Estimated by a model fitted to DFT

compound	symmetry	system	method	remark	result
θ-Al2O3	-	B_Al-F_O complex	ML-estimated HSE06	shallow levels aren't counted	+1/-1 charge-state transition energy above the VBM 5.89 eV
hafnon, HfSiO4	-	Mn_i [+4]	ML-estimated r2SCAN	-	energy barrier for diffusion (excluding formation) 0.77 eV
rutile GeO2	P42/mnm	complex of a Sb_Ge substitution and a Na_i interstitial	estimated HSE06	-	binding energy at E_F = the conduction band's bottom -0.16 eV
4H-SiC	-	Ca occupying one C site paired with an extra Cl atom between lattice sites at nearest-neighbour distance	estimated HSE06	-	binding energy of the pair in charge state +3 0.59 eV